ML-HSE06 with spin–orbit coupling predicts that the ZnS0.375Se0.3125Te0.3125/CdxMg1−xS (x = 0.75) heterojunction, coherently strained to (110)-oriented MgSe (remark: this method failed a lab check) has a band offset CBM(Cd0.75Mg0.25S) − CBM(ZnS0.375Se0.3125Te0.3125) of -0.26 eV.
ML-r2SCAN meta-GGA gives the (001) surface of Cs2Cu3O4 (Ibam) an ionization potential (IP) of 1.41 eV.
ML-r2SCAN meta-GGA predicts that FrCsS (francium cesium sulfide) (P4/nmm) has an E_form of -1.19 eV atom⁻¹.
ML-HSE06 hybrid DFT gives KNbN2 (potassium niobium nitride) (P2_1/c) an estimated bandgap energy of 2.73 eV.
ML-r2SCAN meta-GGA gives LaTiO3 (lanthanum titanium oxide) (Pnma) a mean κ_lat at room temperature with no phonon–isotope scattering (r2SCAN phonon BTE) of 5.3 W m⁻¹ K⁻¹.
ML-r2SCAN meta-GGA predicts that Ca4HgO5 (calcium mercury oxide) (C2/m) (T = 300 K) has a lattice thermal conductivity without isotope scattering of 4.5 W m⁻¹ K⁻¹.
ML-RPBE gives the (10-17) surface plane of Zr2Ta3W intermetallic (R-3m) an E_ads(N) from RPBE of -2.86 eV.
ML-r2SCAN+rVV10 predicts that BaAg2HfSe4 (barium silver hafnium selenide) (C2/m) has a bulk modulus of 50.1 GPa.
ML-r2SCAN+rVV10 predicts that the (01-15) surface of NaScSe2 (R-3m) has an ionization potential (IP) of 5.26 eV.
ML-r2SCAN+rVV10 gives amorphous Ti46Si35B19 oxide (remark: a learned potential made the glass) a dens. of 2.81 g cm⁻³.
ML-r2SCAN+rVV10 predicts that ZrBi4 intermetallic (P4/mcc) has a bulk modulus of 43.9 GPa.
ML-r2SCAN meta-GGA gives CaMgTe2 (calcium magnesium telluride) (R-3m) a CBM effective mass of 0.39 m0.
ML-r2SCAN meta-GGA gives the (112) surface plane of CuAl4As3TeSe (Imm2) an ionization potential (IP) of 5.24 eV.
ML-r2SCAN+U gives Mg3Mn16O20 (magnesium manganese oxide) (Cm) (remark: without LO-TO splitting) a maximum zone-center phonon frequency (no LO-TO splitting) of 570 1/cm.
ML-r2SCAN+rVV10 predicts that glassy Ta0.53N0.47 (ρ = 2.854 g/cm³) (remark: a learned potential made the glass) has a formation energy relative to the pure elements of -0.72 eV atom⁻¹.
ML-r2SCAN on a learned potential's paths predicts that O migration by the vacancy mechanism in Ba2TiO4 (I4/mmm) (charge: -2, path: the easiest) has an activation barrier for hopping of 0.66 eV.
ML-RPBE gives the (102) surface plane of MgSiAsP (I2_12_12_1) an adsorption energy of OH calculated with the RPBE functional of -0.66 eV.
ML-r2SCAN meta-GGA predicts that a neutral oxygen vacancy defect in Ca4YO(BO3)3 (Cm) (oxygen-rich environment) has a ΔEf of 6.50 eV.
ML-RPBE gives the (123) surface plane of Ca3Au4Ga7 intermetallic (Immm) an E_ads(H) from RPBE of -0.01 eV.
ML-r2SCAN meta-GGA gives the Al host with B solute at T = 450 K an intergranular segregation free energy of -0.86 eV.
ML-r2SCAN+rVV10 with HSE06 band edges predicts that the phosphorus self-interstitial in Ba5P8 (barium phosphide) (C2/m) (remark: further charges may be stable) has a donor level (+1/0) above Ev of 0.76 eV.
ML-r2SCAN+rVV10 gives the (101) surface plane of LiNaSe (lithium sodium selenide) (Pnma) a surface energy σ of 0.52 J/m².
ML-r2SCAN+rVV10 gives NaCl(100) deposited on AlTaO4(010) (remark: this method failed a lab check) an interface separation energy of 0.70 J/m².
ML-r2SCAN+rVV10 predicts that WSi2(001) deposited on Cu3VSe4(110) (remark: this method failed a lab check) has an interface separation energy of 1.36 J/m².